However they are worded, all statements below give machine-learned estimates of the named method's results, not calculations or measurements. Some random noise has been added.

The estimated HSE06 number for the complex binding energy (sum of the two neutral formation energies minus that of the neutral pair) of Sc2O3 (Ia-3) containing Cl substituting for O and one Ta atom in an interstitial position as nearest neighbours is -0.4 eV.
Q: What is the estimated HSE06 binding energy (neutral pair relative to its separate neutral parts, positive if bound) for O at a site normally held by F in the first coordination shell of the F monovacancy in fluorite CaF2? A: 3.48 eV.
For the F_i defect next to the vanadium interstitial in In0.5Ga0.5As, with In and Ga in alternate (001) planes (the real alloy is mostly random), we find the estimated HSE06 neutral-pair binding energy (positive when the pair is more stable than its separate neutral parts) to be about 1.11 eV.
As for Re on the Mo sublattice with Cl substituting for Se as its nearest neighbour in monolayer MoSe2 (remark: all defects neutral), the pair binding energy with estimated HSE06 comes out at 1.33 eV.
In estimated HSE06, the defect-pair binding energy (all species neutral, positive for attraction) associated with As occupying one S site with an extra N atom on the monolayer as its nearest neighbour in monolayer MoS2 is 1.0 eV.
Next is Sb on the O sublattice and a single W atom replacing Ge in adjacent positions in the rutile GeO2 lattice, where estimated HSE06 puts the association energy (energy released on pairing, with all species neutral) at -0.41 eV.
This section concerns an interstitial Zr atom immediately neighbouring substitutional Re on the Al site in wurtzite AlN, whose pair binding strength (energy by which the neutral pair lies below its separate neutral constituents) in estimated HSE06 is 2.6 eV.
